Machine-learning estimates, not calculations

## ThRh₃(110)/hexagonal C(0001) junction
ML-predicted r2SCAN+rVV10 results
work of separation: 1.17 J/m²

## TaB₂(101̄1)/TbHg(110) junction
ML-predicted r2SCAN+rVV10 results
work of separation: 2.51 J/m²

## Pm-3m MgPd(110) on I4/mmm Na2HgO2(110)
ML-predicted r2SCAN+rVV10 results
remark: this method failed a lab check: work of separation
work of separation: 1.69 J/m²

## BaNbO₃(110)/Sc₂C(101̄0) junction
ML-predicted r2SCAN+rVV10 results
work of separation: 1.99 J/m²

## interface between Pt(111) and LaPO₄(010) (monazite type)
ML-predicted r2SCAN+rVV10 results
remark: this method failed a lab check: a work of adhesion's change between two substrates
work of separation: 0.7 J/m²

## Pnnm Ti2Se(100) on P42/mnm Ti2N(110)
ML-predicted r2SCAN+rVV10 results
work of separation: 3.46 J/m²

## IrGe(001)/Ba₂SnO₄(001) junction
ML-predicted r2SCAN+rVV10 results
remark: this method failed a lab check: work of separation
work of separation: 0.92 J/m²

## interface between Co(0001) and OsO₂(110) (rutile type)
ML-predicted r2SCAN+rVV10 results
remark: this method has passed no lab check, and failed one on pairs that react
work of separation: 2.56 J/m²

## interface between Co(0001) and SnO₂(101) (rutile type)
ML-predicted r2SCAN+rVV10 results
remark: this method failed a lab check: a work of adhesion's change between two substrates
work of separation: 2.33 J/m²

## ZrRu(100)/RbLuO₂(101̄4) junction
ML-predicted r2SCAN+rVV10 results
remark: this method failed a lab check: work of separation
work of separation: 1.6 J/m²

## C2/c BiO2(100) on Pnma MoO3(100)
ML-predicted r2SCAN+rVV10 results
work of separation: 0.24 J/m²

## Pnma Co2Si(100) on P63/mmc Ti2AlN(0001)
ML-predicted r2SCAN+rVV10 results
work of separation: 5.41 J/m²